These calculated values have been blurred a little, so none is exact

crystal & symmetry & system & functional & remark & result \\
\hline
m-HfO2 & - & C substituting for O with In substituting for Hf as its nearest neighbour & approximate HSE06 & - & binding energy of the 0 complex 0.73 eV \\
alpha-quartz SiO2 & - & complex of substitutional S on the O site and one Ga atom in place of a host Si atom at nearest-neighbour separation & approximate HSE06 & Ga_Si–S_O(+3) has rearranged away from the named sites; Ga_Si–S_O(+3) may not be converged; S_O(+2) may not be converged; the host may rearrange around S_O(+2) & pair binding energy at total charge +3 4.71 eV \\
α-Al2O3 & - & C atom occupying an O site next to a vacant O site & approximate HSE06 & C_O–v_O(+5) can rearrange into a lower defect; C_O–v_O(+5) may not be converged & pair binding energy (C_O(+3) + v_O(+2) → C_O–v_O(+5)) -0.76 eV \\
HfZrO4 & Pc & nearest-neighbor pair of a N_O substitution and a Ga_Hf substitution, an ordered alloy & approximate HSE06 & Ga_Hf–N_O(+6) may not be converged; the host may rearrange around Ga_Hf(+1); the host may rearrange around N_O(+5); N_O(+5) may not be converged & binding energy (positive if they attract) (Ga_Hf(+1) + N_O(+5) → Ga_Hf–N_O(+6)) 2.04 eV \\
wurtzite GaN & - & nitrogen vacancy beside a lithium atom occupying a gallium site & approximate HSE06 & - & binding energy (positive if they attract) (between neutral defects) 4.71 eV \\
silicon & - & N on Si's site next to interstitial F & approximate HSE06 & - & complex binding energy, N_Si(-1) + F_i(+1) → N_Si–F_i(0) 1.63 eV \\